Surrogate-model predictions

monoclinic ZrO2 (space group P21/c), Hf–Ni complex (Hf(Zr)–Ni(i)); estimated hybrid DFT (HSE06); association energy ((Hf(Zr)-Ni(i))′ from Hf(Zr)^× + Ni(i)′, positive means attraction): 0.1 eV
cubic In2O3, Ca–O complex (Ca(In)–O(i)); ML-hybrid DFT (HSE06); association energy (neutral pair from neutral constituents, positive means attraction): 1.51 eV